Machine-learned estimates follow: all values approximate what the named method would give, and none is a calculation or measurement. Some random noise has been added.

The estimated HSE06 functional places the binding energy for monolayer MoTe2 containing a vacancy on the Mo sublattice and As at a site normally held by Te as nearest neighbours (remark: all defects neutral) at 0.9 eV.
For the nearest-neighbour pair of Se substituting for As and a single Ru atom replacing In in InGaAs2 (P-4m2), the estimated HSE06 neutral complex binding energy is 0.0 eV.
Applied to the first-neighbour pair formed by a single Pt interstitial and a single Cl interstitial in zinc-blende ZnS, estimated HSE06 gives the neutral binding energy (referenced to the two isolated neutral defects, positive if pairing is favoured) as 3.0 eV.
Next is BN (F-43m) with a single vanadium atom replacing B sitting right next to a vacancy on the B sublattice, where estimated HSE06 puts the neutral-pair binding energy at 5.1 eV.
Modelling vanadium substituting for Ga next to Cu on the Ga sublattice in zinc-blende GaSb (remark: all defects neutral) with estimated HSE06, one finds that the defect-pair binding energy is about 1.22 eV.
Property: pair binding energy (energy of the isolated neutral defects minus that of the neutral pair); system: one Bi atom in place of a host B atom and an extra Zr atom between lattice sites in adjacent positions in the bulk hexagonal BN lattice; estimated HSE06 value: 2.64 eV.
Here the binding energy (cost of moving the two defects far apart, all species neutral) for a single Li adatom and the P-on-Mo substitution side by side in monolayer MoS2 is given by estimated HSE06 as 2.6 eV.
For BAs (F-43m) with Cr substituting for B sitting right next to the As monovacancy, the binding energy (energy released when two neutral defects form a neutral pair) at the estimated HSE06 level of theory is 2.9 eV.
In estimated HSE06, the pair dissociation energy (energy needed to split the neutral pair into isolated neutral defects) associated with the 1NN complex of one Se atom in place of a host O atom with a single Al interstitial in quartz-type GeO2 is -0.5 eV.
